Calculated results with some random noise added

compound, system, theory, remark, migration barrier in the (0 1 0) plane [eV]
polar orthorhombic HfO2, "diffusion of Hf-site In via Hf vacancies, q=-5", approximate r2SCAN, "The guest and the vacancy have formal charges of one sign, so they may repel, and be kept together only by the definition; The r2SCAN search in 96 sites also met a path whose top is at only about 2.2 eV", 2.84